Machine-learning estimates, not calculations

Task: estimate the ML-predicted r2SCAN+rVV10 result for WB2(0001) on AlGaN2(110) [wurtzite (10-10)] (remark: this method failed a lab check: work of separation).
Answer: work of separation 3.69 J/m²